Surrogate-model predictions for possibly hypothetical materials:

Cd0.875Mg0.125S0.75Te0.25/In0.375Al0.625As0.4375Sb0.5625, (001) orientation, at the in-plane lattice constant of InP
functional: ML-HSE06 with spin–orbit coupling
remark: this method failed a lab check
valence band discontinuity ΔE_v (positive if higher in Cd0.875Mg0.125S0.75Te0.25): -1.13 eV

In0.75Al0.25As/In0.625Al0.375P0.6875Sb0.3125 on In0.375Ga0.625As(001)
functional: ML-HSE06 with spin–orbit coupling
remark: this method failed a lab check
valence band discontinuity ΔE_v (positive if higher in In0.75Al0.25As): -0.12 eV

Al0.125Ga0.875As/In0.5Al0.5P, (001) orientation, at the in-plane lattice constant of InP
functional: ML-HSE06 with spin–orbit coupling
remark: this method failed a lab check
valence band discontinuity ΔE_v (positive if higher in Al0.125Ga0.875As): 0.66 eV

In0.0625Al0.9375Sb/In0.5Ga0.5As0.375Sb0.625, (110) orientation, at the in-plane lattice constant of GaSb
functional: ML-HSE06 with spin–orbit coupling
remark: this method failed a lab check
valence band discontinuity ΔE_v (positive if higher in In0.0625Al0.9375Sb): -0.20 eV

Si0.0625Ge0.84375Sn0.09375/AlN, (001) orientation, at the in-plane lattice constant of In0.4375Ga0.5625P
functional: ML-HSE06 with spin–orbit coupling
remark: this method failed a lab check
valence band discontinuity ΔE_v (positive if higher in Si0.0625Ge0.84375Sn0.09375): 2.31 eV

InP/Hg0.25Zn0.75S0.0625Se0.0625Te0.875 on ZnTe(001)
functional: ML-HSE06 with spin–orbit coupling
remark: this method failed a lab check
valence band discontinuity ΔE_v (positive if higher in InP): -0.33 eV

Ge/Zn0.3125Mg0.6875S0.5Se0.5 on InP(001)
functional: ML-HSE06 with spin–orbit coupling
remark: this method failed a lab check
valence band discontinuity ΔE_v (positive if higher in Ge): 2.24 eV

In0.5Ga0.5P/InAs0.9375P0.0625 on GaAs(001)
functional: ML-HSE06 with spin–orbit coupling
remark: this method failed a lab check
valence band discontinuity ΔE_v (positive if higher in In0.5Ga0.5P): -0.78 eV

In0.5625Ga0.4375As/In0.4375Al0.125Ga0.4375As on InP(110)
functional: ML-HSE06 with spin–orbit coupling
remark: this method failed a lab check
valence band discontinuity ΔE_v (positive if higher in In0.5625Ga0.4375As): 0.07 eV

Hg0.125Zn0.875S0.125Se0.875/In0.125Al0.1875Ga0.6875As on GaAs(001)
functional: ML-HSE06 with spin–orbit coupling
remark: this method failed a lab check
valence band discontinuity ΔE_v (positive if higher in Hg0.125Zn0.875S0.125Se0.875): -0.73 eV

Si0.90625Sn0.09375/Si0.9375Sn0.0625, (110) orientation, at the in-plane lattice constant of Ge
functional: ML-HSE06 with spin–orbit coupling
remark: this method failed a lab check
valence band discontinuity ΔE_v (positive if higher in Si0.90625Sn0.09375): 0.04 eV

Hg0.5Mg0.5Te/Hg0.0625Cd0.9375Te, (001) orientation, at the in-plane lattice constant of CdS0.1875Te0.8125
functional: ML-HSE06 with spin–orbit coupling
remark: this method failed a lab check
valence band discontinuity ΔE_v (positive if higher in Hg0.5Mg0.5Te): -0.11 eV

Al0.8125Ga0.1875As0.9375Sb0.0625/Al0.3125Ga0.6875As on GaAs(001)
functional: ML-HSE06 with spin–orbit coupling
remark: this method failed a lab check
valence band discontinuity ΔE_v (positive if higher in Al0.8125Ga0.1875As0.9375Sb0.0625): -0.14 eV

GaAs0.6875Sb0.3125/In0.125Ga0.875As0.875Sb0.125, (001) orientation, at the in-plane lattice constant of GaAs0.3125Sb0.6875
functional: ML-HSE06 with spin–orbit coupling
remark: this method failed a lab check
valence band discontinuity ΔE_v (positive if higher in GaAs0.6875Sb0.3125): 0.10 eV

AlAs/In0.5625Ga0.4375P, (001) orientation, at the in-plane lattice constant of InP
functional: ML-HSE06 with spin–orbit coupling
remark: this method failed a lab check
valence band discontinuity ΔE_v (positive if higher in AlAs): -0.10 eV

Al0.625Ga0.375As0.4375P0.5625/Si0.46875Ge0.53125, (110) orientation, at the in-plane lattice constant of Si0.8125Ge0.1875
functional: ML-HSE06 with spin–orbit coupling
remark: this method failed a lab check
valence band discontinuity ΔE_v (positive if higher in Al0.625Ga0.375As0.4375P0.5625): -0.81 eV